Predictions of a model fitted to DFT for real and hypothetical materials (not simulated directly):

| compound | space group | case | theory | defect formation energy [eV] |
|---|---|---|---|---|
| GePtTi | Pnma | neutral Ti monovacancy, titanium chemical potential at its upper limit | ML-DFT (r2SCAN) | 2.5 |
| Hf8N5 | R-3m | neutral N monovacancy, nitrogen chemical potential at its upper limit | ML-DFT (r2SCAN) | 3.5 |
| Au3Os4Zn | P-6m2 | neutral Zn monovacancy, zinc chemical potential at its upper limit | ML-DFT (r2SCAN) | 1.1 |
| cubic OSZr | - | neutral S monovacancy, sulfur chemical potential at its upper limit | ML-DFT (r2SCAN) | 4.1 |